Estimates, from a fitted model

Room-temperature ML-estimated bulk modulus of Mg(ClO3)2: 25.7 GPa